# Approximate values from a learned model for possibly hypothetical materials (not first-principles results)

Calculations on a neutral vacant oxygen site in Ba₄Ge₃WO₁₃ (R3m) (O-rich regime) with ML-r2SCAN+U yield a ΔEf of 2.99 eV. With ML-r²SCAN, we obtain for a neutral vacant selenium site in K₂Cu₂ThSe₄ (C2/m) (Se-rich regime) a ΔEf of 3.53 eV. With ML-r2SCAN+rVV10, we obtain for a neutral Te vacancy in K2TiTe2Se (P-1) (Te-rich) a ΔEf of 2.61 eV. Calculations on a neutral vacant nitrogen site in NaMgN (P4₃2₁2) (N-rich regime) with ML-r²SCAN yield a ΔEf of 2.92 eV. With ML-r²SCAN, we obtain for a neutral vacant cadmium site in wurtz-stannite Ag₂CdSiS₄ (Cd-rich regime) a ΔEf of 2.91 eV. Calculations on a neutral vacant magnesium site in Mg₂RhB₆ (Pbam) (Mg-rich regime) with ML-r²SCAN yield a ΔEf of 2.43 eV. Calculations on a neutral Os vacancy in La7Y21Os9Ru3 (P-42m) (Os-rich) with ML-r²SCAN yield a ΔEf of 0.54 eV. Calculations on a neutral vacant tellurium site in Mg₄CdTe₅ (I4̄) (Te-rich regime) with ML-r2SCAN+rVV10 yield a ΔEf of 3.40 eV.